Rough figures, taken from calculations and perturbed at random

Formula & Space group & Case & Theory & Remark & Result \\
\hline
β-Ga2O3 & - & one S atom in place of a host O atom directly beside the Ge-on-Ga substitution & approximate HSE06 & Ge_Ga–S_O(+5) may not be converged; the host may rearrange around Ge_Ga–S_O(+5); S_O(+4) may not be converged; the host may rearrange around S_O(+4) & binding energy of the pair in charge state +5 -1.72 eV \\
wurtzite GaN & - & nearest-neighbour configuration of As substituting for N and the Ga monovacancy & approximate HSE06 & As_N–v_Ga(0) can rearrange into a lower defect; As_N–v_Ga can rearrange into a lower defect & complex binding energy, As_N(0) + v_Ga(0) → As_N–v_Ga(0) 4.09 eV \\
Si3N4 & P63/m & O_N-V_N pair in the +2 charge state, β-phase & approximate r2SCAN & At the highest saddle the closed shell isn't the lowest electronic state & migration barrier (along [0 0 1]) 4.97 eV \\
α-quartz GeO2 & P3121 & Y in place of one Ge atom beside Al replacing a Ge atom & approximate HSE06 & Al_Ge–Y_Ge can rearrange into a lower defect; Y_Ge can rearrange into a lower defect & binding energy (positive if they attract) (Al_Ge(-1) + Y_Ge(-1) → Al_Ge–Y_Ge(-2)) -0.65 eV \\
4H-SiC & - & Al_Si-Sc_Si pair & approximate HSE06 & - & binding energy evaluated at mid-gap -0.21 eV \\
wurtzite AlN & - & empty Al lattice site paired with one Sc atom in place of a host Al atom at nearest-neighbour distance & approximate HSE06 & Sc_Al–v_Al can rearrange into a lower defect & (-2/-3) level measured from the valence band maximum 2.53 eV \\
Al2O3 & R-3c & Pd_int(+2), corundum, unpaired electrons: 2 & approximate r2SCAN & If the spin changes on the way, to 0 unpaired electrons, the barrier in r2SCAN could be as low as 2.42 eV; If the spin changes on the way, to 0 unpaired electrons, the barrier in HSE06 could be as low as 2.41 eV & diffusion barrier (in all three dimensions) 3.15 eV \\
diamond (C) & - & nearest-neighbor pair of a N atom occupying a C site and Ge on the C site & approximate HSE06 & - & thermodynamic 0/-1 level above the valence band 4.32 eV \\